Estimated by a model fitted to DFT

Task: estimate the ML-estimated HSE06 hybrid DFT result for cobalt in an interstitial position adjacent to platinum on the silicon site in 4H-SiC (space group P6_3mc, hexagonal).
Answer: binding energy (positive if they attract) (between neutral defects) 2.59 eV